Estimated by a model fitted to DFT

C (Fd-3m), B-vacancy complex (V_C–B_C) / ML-estimated HSE06 (remark: shallow levels aren't counted) / (2-/1-) defect level below the bottom of the conduction band: 2.02 eV
diamond cubic Si (Fd-3m), Ag on Si's site next to Ti on Si's site / surrogate HSE06 (remark: shallow levels aren't counted) / (1-/0) defect level below the bottom of the conduction band: 0.45 eV